Learned estimates of DFT results for real and hypothetical materials (not calculations).

ordered Hg0.75Zn0.25Te0.25Se0.75 (space group P3m1) / ML-r2SCAN+rVV10 / E_form: -0.31 eV/atom
AcF4Nd3Se4 (space group Pm) / ML-r2SCAN / average electron effective mass: 0.52 mₑ
PtSn on AlSb(110) / ML-r2SCAN / specific interfacial energy: 0.24 J m-2
HoTaO4 (space group C2/c), W on Ta's site / ML-r2SCAN with HSE06 band edges (remark: further charges may be stable; 4f levels left out) / (0/−) CTL above the VBM: 4.58 eV
Sc4Al2Fe4Pd3Rh (space group P1), (1-10) surface / ML-r2SCAN / work function: 3.74 eV
PRh3Sc (space group I4mm), (100)-oriented surface / ML-r2SCAN / surface formation energy: 1.73 J m-2
Si4TiV9W2 (space group P-4m2), (001)-oriented surface / ML-r2SCAN / surface formation energy: 2.63 J m-2
Br2CaCs4I8Pb2 (space group I4/mcm) / ML-r2SCAN+rVV10 (remark: without LO-TO splitting) / highest Γ-point phonon frequency: 168 cm^-1